compound; space group; theory; estimated band gap [eV]
Mg2As2O7; R3m, no. 160; ML-G0W0 with spin-orbit coupling; 6.5
Cs3InI2Br2; R3m, no. 160; ML-HSE06 hybrid DFT; 3.7
Rb6SeF4; R-3c, no. 167; ML-HSE06 hybrid DFT; 2.6
CaCu2O4; I41cd, no. 110; ML-HSE06 hybrid DFT; 2.2
SnAgP; Cm; ML-HSE06 hybrid DFT; 0.0
Ac4In15As3Se8; I4/mmm; ML-HSE06 hybrid DFT; 0.0
Rb4LiBr5; I4; ML-HSE06 hybrid DFT; 5.3
Rb2CdCrCl6; I4/mmm, no. 139; ML-HSE06 hybrid DFT; 2.0
K8PoH3RhCl2F4; P1, no. 1; ML-HSE06 hybrid DFT; 3.0
Tl2ThCl6; Immm; ML-HSE06 hybrid DFT; 4.8
RbSnAs4; C2; ML-HSE06 hybrid DFT; 1.4
ZnInSnCl5; C2/c, no. 15; ML-HSE06 hybrid DFT; 3.8
BaCeZr3GeO11; P2/c; ML-HSE06 hybrid DFT; 3.8
MgSnAgF7; Cmce, no. 64; ML-HSE06 hybrid DFT; 3.9
Hf3MgCo10Ni6Rh; P1, no. 1; ML-HSE06 hybrid DFT; 0.0
SnAu4Zn2Pt; P4/mmm, no. 123; ML-HSE06 hybrid DFT; 0.0